Estimated by a model fitted to DFT

formula  theory  remark  work of separation [J/m²]
HfH2 (101) on orthorhombic CaSnO3 (010)  surrogate r²SCAN+rVV10  this method failed a lab check: work of separation  2.42
Ti5Si3 (10-10) on LiCl (100)  surrogate r²SCAN+rVV10  this method failed a lab check: work of separation  0.77
TiRu (100) on Ga2AsP (100) [zincblende (110)]  surrogate r²SCAN+rVV10  this method failed a lab check: work of separation  3.37
GaAs (110) on CaMg2Bi2 (0001)  surrogate r²SCAN+rVV10  -  0.76
Pt(001) on TaN-ended Ta2N(11−21) (ε-Fe2N structure)  surrogate r²SCAN+rVV10  this method has passed no lab check, and failed one on pairs that react  5.37
LiPd (10-10) on CoS2 (100)  surrogate r²SCAN+rVV10  -  1.99
Hf2S (0001) on RuS2 (100)  surrogate r²SCAN+rVV10  this method failed a lab check: work of separation  3.62
V5Si3 (110) on YIr2 (110)  surrogate r²SCAN+rVV10  -  4.85
Pm-3m YAg(110) on Pm-3m BaSnO3(100)  surrogate r²SCAN+rVV10  this method failed a lab check: work of separation  3.39
BaNbO3 (100) on Ba4Sb2O (001)  surrogate r²SCAN+rVV10  this method failed a lab check: work of separation  0.95
SrS2 (100) on La2O2Se (01-11)  surrogate r²SCAN+rVV10  -  0.76
ZrW2 (100) on BaO2 (001)  surrogate r²SCAN+rVV10  this method failed a lab check: work of separation  5.24